Output of a DFT surrogate for possibly hypothetical materials.

We ran ML-DFT (r2SCAN) on orthorhombic Ag2TmGe (Pnma) and found that its real part of the relative permittivity at 633 nm is 5.1.
When monoclinic ordered Ca3SbAs0.125P0.875 (P21/c) (at a temperature of 300 K) is calculated with ML-r²SCAN+rVV10, the heat-capacity-weighted anharmonic linewidth (% of frequency) is 3.12.
We ran ML-hybrid DFT (HSE06) on trigonal Mn3H4As2O8 (P-3) and found that its estimated lowest direct bandgap is 4.10 eV.
When monoclinic Hg2SI (C2/c) (at a temperature of 300 K) is calculated with ML-r²SCAN+rVV10, the constant-volume heat capacity is 1.35 MJ/(m³ K).
When HfVCo4 (F-43m) is calculated with ML-DFT (r2SCAN), the R(650 nm) is 62.2 %.
When Y4SSe2 (R-3m) is calculated with ML-r²SCAN+rVV10, the longitudinal acoustic velocity is 5.02 km s⁻¹.
When rhombohedral Ga2BaK7B15O30 (R32) is calculated with ML-r²SCAN shifted to the HSE06 gap, the ordinary refractive index at 589 nm is 1.54.
We ran ML-DFT (r2SCAN) on orthorhombic Cr2Fe9Si6Mo6 (Imm2) and found that its stiffness coefficient c11 is 393 GPa.
We ran ML-r²SCAN+rVV10 on trigonal Ag2SrTe2 (P-3m1) and found that its electron effective mass in the ab plane is 0.148 mₑ.
We ran ML-DFT (r2SCAN) on tetragonal Ni3Te4Se4 (I-4m2) and found that its ρ × λ (worst axis) is 27.1 ×10⁻¹⁶ Ω m².
We ran ML-HSE06 with spin–orbit coupling on In0.9375Ga0.0625P/Al0.75Ga0.25As0.6875Sb0.3125 on GaAs(110) and found that its estimated energy gap of In0.9375Ga0.0625P is 1.40 eV.
We ran ML-r²SCAN shifted to the HSE06 gap on monoclinic Cd2MgRb2Se4 (C2/m) and found that its RI at 589 nm is 2.42.
When orthorhombic GaSmSb2 (C2221) is calculated with ML-DFT (r2SCAN), the E_coh per atom is 3.78 eV/atom.
When Mg4TeSe2S (P-4m2) (at 300 K) is calculated with ML-r²SCAN+rVV10, the median heat-carrier MFP is 67 nm.
When tetragonal InCu2Si9Pd6 (P4/mmm) is calculated with ML-DFT (r2SCAN), the universal elastic anisotropy (AU) is 1.06.
When H at an interstitial site in cubic ordered Mg0.25Cd0.75Te (P-43m) is calculated with ML-r²SCAN+rVV10, against HSE06's band edges, the energy separation between the deepest defect level and the nearest band edge is 0.85 eV.